Estimates for ideal, clean interfaces

Calculations on the Ce(001)–Mo-terminated Mo2B(001) (CuAl2 type) interface with estimated r²SCAN+rVV10 (remark: this method has passed no lab check, and failed one on pairs that react) yield a reversible work per unit area to separate the interface into two free surfaces of 3.7 J/m^2.
With estimated r²SCAN+rVV10, we obtain for tetragonal GeO2(100) with a tetragonal RbN3(001) overlayer a work per unit area to separate the interface into two free surfaces of 0.7 J/m^2.
Calculations on cubic Rb2Se(111) with an ilmenite-type CaSnO3(0001) overlayer with estimated r²SCAN+rVV10 yield a work per unit area to separate the interface into two free surfaces of 1 J/m^2.
Calculations on hexagonal GaS(0001) with a tetragonal Pt3Ge(101) overlayer with estimated r²SCAN+rVV10 (remark: this method failed a lab check: work of separation) yield a work per unit area to separate the interface into two free surfaces of 0.6 J/m^2.
Calculations on monoclinic Y2SiO5(11-1) with a hexagonal Ru(10-11) overlayer with estimated r²SCAN+rVV10 (remark: this method failed a lab check: work of separation) yield a work per unit area to separate the interface into two free surfaces of 1.4 J/m^2.
Calculations on P63/mmc Tc(0001) on Fm-3m NbN(100) with estimated r²SCAN+rVV10 yield a work per unit area to separate the interface into two free surfaces of 3.3 J/m^2.
Calculations on cubic Si(110) with a cubic Ba3SnO(110) overlayer with estimated r²SCAN+rVV10 (remark: this method failed a lab check: work of separation) yield a work per unit area to separate the interface into two free surfaces of 1.6 J/m^2.
With estimated r²SCAN+rVV10, we obtain for monoclinic MgV2O6(001) with a NiAs-type RhTe(10-10) overlayer (remark: this method failed a lab check: work of separation) a work per unit area to separate the interface into two free surfaces of 0.3 J/m^2.
With estimated r²SCAN+rVV10, we obtain for antiperovskite Ti3AlN(110) with an orthorhombic Y4C5(010) overlayer a work per unit area to separate the interface into two free surfaces of 3.8 J/m^2.
With estimated r²SCAN+rVV10, we obtain for Cu(111) on Mo5Si3(101) (W5Si3 structure) (remark: this method has passed no lab check, and failed one on pairs that react) a reversible work per unit area to separate the interface into two free surfaces of 3.4 J/m^2.
Calculations on rhombohedral Bi(01-12) with a cubic MgAg(110) overlayer with estimated r²SCAN+rVV10 yield a work per unit area to separate the interface into two free surfaces of 1.2 J/m^2.
With estimated r²SCAN+rVV10, we obtain for hexagonal Co(10-10) with a hexagonal PtSn(10-11) overlayer a work per unit area to separate the interface into two free surfaces of 3.1 J/m^2.